Properties predicted by machine learning for materials that may not exist (not calculations).

Within ML-r²SCAN, a-Ga41.5Al2.2O37.7N18.6 (remark: a learned potential made the glass) is found to have a static dielectric constant ε0 of 12.1.
a-Si-Al-O (cation ratio Si:Al = 72:28) was studied in ML-r²SCAN (remark: a learned potential made the glass), where its static dielectric constant ε0 equals 4.54.
amorphous silver-barium-sulfur (34 at.% Ag, 28 at.% Ba and 38 at.% S) was studied in ML-r²SCAN (remark: a learned potential made the glass), where its static dielectric constant ε0 equals 17.0.
amorphous P8S78Se14 was studied in ML-r²SCAN (remark: a learned potential made the glass), where its static dielectric constant ε0 equals 5.27.
amorphous bismuth(III) oxide was studied in ML-r²SCAN (remark: a learned potential made the glass), where its static dielectric constant ε0 equals 25.4.
Within ML-r²SCAN, amorphous Sn62Mg24Ge14 oxide (remark: a learned potential made the glass) is found to have a static dielectric constant ε0 of 13.1.
a-B0.562C0.146N0.292:H (52 at.% H, 2.376 g/cc) was studied in ML-r²SCAN (remark: a learned potential made the glass), where its static dielectric constant ε0 equals 7.06.
Within ML-r²SCAN, amorphous Zr81La15Au4 oxide (remark: a learned potential made the glass) is found to have a static dielectric constant ε0 of 24.3.
a-Si-Ta-Al-O (cation ratio Si:Ta:Al = 60:31:9) was studied in ML-r²SCAN (remark: a learned potential made the glass), where its static dielectric constant ε0 equals 6.59.
amorphous silver-zirconium-germanium-arsenic (18 at.% Ag, 5 at.% Zr, 23 at.% Ge and 54 at.% As) was studied in ML-r²SCAN (remark: a learned potential made the glass), where its static dielectric constant ε0 equals 23.8.
a-Te-Zn-O (cation ratio Te:Zn = 52:48) was studied in ML-r²SCAN (remark: a learned potential made the glass), where its static dielectric constant ε0 equals 16.2.
amorphous Zr51Ta35Ti14 oxide was studied in ML-r²SCAN (remark: a learned potential made the glass), where its static dielectric constant ε0 equals 22.3.
Within ML-r²SCAN, amorphous Ta53Al33Hf14 oxide (remark: a learned potential made the glass) is found to have a static dielectric constant ε0 of 14.4.
Within ML-r²SCAN, amorphous Cr88La12 oxynitride with 62% N (remark: a learned potential made the glass) is found to have a static dielectric constant ε0 of 20.5.
a-Si24.1Hf14.8O28.1N33 was studied in ML-r²SCAN (remark: a learned potential made the glass), where its static dielectric constant ε0 equals 12.1.
Within ML-r²SCAN, amorphous niobium-germanium-sulfur (43 at.% Nb, 7 at.% Ge and 50 at.% S) (remark: a learned potential made the glass) is found to have a static dielectric constant ε0 of 18.5.
amorphous Si43Al39La18 oxynitride with 16% N was studied in ML-r²SCAN (remark: a learned potential made the glass), where its static dielectric constant ε0 equals 10.1.
amorphous arsenic-antimony-sulfur (45 at.% As, 20 at.% Sb and 35 at.% S) was studied in ML-r²SCAN (remark: a learned potential made the glass), where its static dielectric constant ε0 equals 16.9.
amorphous Si49B41P10 oxide was studied in ML-r²SCAN (remark: a learned potential made the glass), where its static dielectric constant ε0 equals 3.74.
Within ML-r²SCAN, a-Ta-La-Ga-O (cation ratio Ta:La:Ga = 64:22:14) (remark: a learned potential made the glass) is found to have a static dielectric constant ε0 of 18.5.
Within ML-r²SCAN, amorphous Si85B15 oxynitride with 56% N (remark: a learned potential made the glass) is found to have a static dielectric constant ε0 of 6.10.
Within ML-r²SCAN, amorphous tantalum-nitrogen-oxygen (45 at.% Ta, 43 at.% N and 12 at.% O, 2.788 g/cc) (remark: a learned potential made the glass) is found to have a static dielectric constant ε0 of 18.5.
amorphous Hf83Al17 oxynitride with 20% N was studied in ML-r²SCAN (remark: a learned potential made the glass), where its static dielectric constant ε0 equals 19.8.
Within ML-r²SCAN, a-Si-Ca-Mg-O (cation ratio Si:Ca:Mg = 67:18:15) (remark: a learned potential made the glass) is found to have a static dielectric constant ε0 of 6.35.
a-La-Hf-Si-O (cation ratio La:Hf:Si = 59:28:13) was studied in ML-r²SCAN (remark: a learned potential made the glass), where its static dielectric constant ε0 equals 21.0.
a-Hf-Sr-B-O (cation ratio Hf:Sr:B = 56:27:17) was studied in ML-r²SCAN (remark: a learned potential made the glass), where its static dielectric constant ε0 equals 14.3.
Within ML-r²SCAN, amorphous Bi74Mo16Pb10 oxide (remark: a learned potential made the glass) is found to have a static dielectric constant ε0 of 25.2.
Within ML-r²SCAN, amorphous P-doped Y2O3 (17 cation % P) (remark: a learned potential made the glass) is found to have a static dielectric constant ε0 of 15.8.
Within ML-r²SCAN, amorphous As59Zr28Al13 oxide (remark: a learned potential made the glass) is found to have a static dielectric constant ε0 of 10.4.
Within ML-r²SCAN, amorphous P/Al-doped SiO2 (12 cation % P and 8 cation % Al) (remark: a learned potential made the glass) is found to have a static dielectric constant ε0 of 3.98.
Within ML-r²SCAN, a-Mg-Sc-O (cation ratio Mg:Sc = 65:35) (remark: a learned potential made the glass) is found to have a static dielectric constant ε0 of 14.0.
amorphous zinc-germanium-tellurium-selenium (20 at.% Zn, 21 at.% Ge, 20 at.% Te and 39 at.% Se) was studied in ML-r²SCAN (remark: a learned potential made the glass), where its static dielectric constant ε0 equals 14.4.